Estimates, from a fitted model

# ML-estimated polycrystalline bulk modulus [gigapascals]; ML-estimated thermal conductivity [W/(m K)]; ML-estimated melting point [K]
Bi2TiI is 35, 2.19, 960
YLuTiNb is 67, 12.9, 1500
Tm(BO3)3 is 60, 4.37, 1000
Na0.2Dy0.8 is 30, 10.8, 1100
S2IrO6 (P4_2/mnm, no. 136) is 34, 6.7, 760
Sb8S9 is 27, 1.36, 860
LaNO4 is 71, 2.96, 1200
Ca(CoSb3)4 is 90, 3.20, 1100
B4SbF9 is 8, 1.92, 320
Sr3Li3SiN3O7 is 68, 1.36, 1200
Ca2Mg6Ti2Ge3O18 is 120, 2.35, 1700
Ti0.88Cr0.12 is 110, 11.9, 1600
SrIrGe3 is 90, 18.5, 1400
Ir4Si5 is 220, 21.2, 1800
CaTi2S5 is 57, 1.58, 1400
LiN is 47, 26.5, 860
PdP is 140, 17.7, 1200
KLu2F7 is 72, 2.73, 1400
Li2Mg(CO3)2 is 70, 3.70, 1000
Ga2Si3HgSe10 is 35, 0.76, 1100
Sr5Ce3F19 (I4cm, no. 108) is 69, 1.78, 1500
InAlGe is 57, 36.0, 620
Ga0.0539In0.4851Nb3Te4 (P63/m) is 74, 1.46, 1600
La3Sb8Se6 is 54, 6.2, 1300
B6Si3W2O21 is 45, 6.8, 1100
AsFeS4 is 35, 4.03, 910
TaTlO4 (I-4, no. 82) is 170, 3.77, 1500
KCr(SiO3)2 is 100, 4.14, 1800
Cr3Sn2C is 120, 8.0, 1400
Zr0.87Ce0.13O2 is 160, 4.30, 2300
Mg0.57Fe0.43O (Fm-3m) is 160, 8.5, 2100
iridium diboride is 310, 38.6, 1800